Estimates for ideal, clean interfaces

Fe (110) on BiOCl (001) by surrogate r²SCAN+rVV10 (remark: this method failed a lab check: a work of adhesion's change between two substrates) -> work of separation 0.7 J/m²
P-4m2 Ga2AsP(100) [zincblende (110)] on Fm-3m Rb2S(110) by surrogate r²SCAN+rVV10 -> work of separation 0.7 J/m²
Y (0001) on WB (112) by surrogate r²SCAN+rVV10 (remark: this method has passed no lab check, and failed one on pairs that react) -> work of separation 3.7 J/m²
hexagonal Hf$_5$Ge$_3$ (10$\bar{1}$0)/trigonal SnS$_2$ (0001) stack by surrogate r²SCAN+rVV10 (remark: this method failed a lab check: work of separation) -> work of separation 3.5 J/m²
Bi (0001) on brookite-structured TiO$_2$ (001) by surrogate r²SCAN+rVV10 (remark: this method failed a lab check: a work of adhesion's change between two substrates) -> work of separation 0.3 J/m²
cubic ScSe (100)/tetragonal Sr$_3$Ti$_2$O$_7$ (001) stack by surrogate r²SCAN+rVV10 (remark: this method failed a lab check: work of separation) -> work of separation 1.8 J/m²
Pm-3m RbAu(100) on C2/m Sb2AsS2(20-1) by surrogate r²SCAN+rVV10 -> work of separation 0.6 J/m²
cubic LiZn (110)/tetragonal AgInSe$_2$ (110) stack by surrogate r²SCAN+rVV10 (remark: this method failed a lab check: work of separation) -> work of separation 1.5 J/m²
tetragonal TiSb$_2$ (112)/tetragonal SnO$_2$ (101) stack by surrogate r²SCAN+rVV10 (remark: this method failed a lab check: work of separation) -> work of separation 2.1 J/m²
CuAu(101) on Ga2O3(100) (β-gallia structure) by surrogate r²SCAN+rVV10 (remark: this method failed a lab check: a work of adhesion's change between two substrates) -> work of separation 0.8 J/m²
CaCu5-type YCo$_5$ (0001)/cubic InP (100) stack by surrogate r²SCAN+rVV10 (remark: this method failed a lab check: work of separation) -> work of separation 2.6 J/m²
cubic Ir (100)/rhombohedral Pd$_{20}$Te$_7$ (01$\bar{1}$2) stack by surrogate r²SCAN+rVV10 -> work of separation 3.7 J/m²
Pmmn RuB2(110) on P4/mmm CuAu(110) by surrogate r²SCAN+rVV10 -> work of separation 3 J/m²
cubic ScPt (110)/rhombohedral NdAlO$_3$ (10$\bar{1}$4) stack by surrogate r²SCAN+rVV10 (remark: this method failed a lab check: work of separation) -> work of separation 1.7 J/m²
tetragonal SnO$_2$ (100)/cubic CaO (100) stack by surrogate r²SCAN+rVV10 -> work of separation 0.6 J/m²
Fm-3m Mg2Sn(111) on P-3m1 Mg3Sb2(0001) by surrogate r²SCAN+rVV10 -> work of separation 1.4 J/m²